ML-r2SCAN meta-GGA gives cubic Li₆Zn₃Sn₃Bi₂Ir₂N₄ (No. 225) a unscreened plasma energy of free electrons of 2.8 eV. ML-r2SCAN meta-GGA gives orthorhombic Re₁₇Sn₃Os₂Rh₆ (No. 55) a unscreened plasma energy of free electrons of 3.3 eV.